Learned estimates of DFT results for materials that may not exist (not calculations):

ML-r2SCAN meta-GGA gives cubic Ta₂NbRu in Fm-3m, #225 an ω_p of 5.86 eV.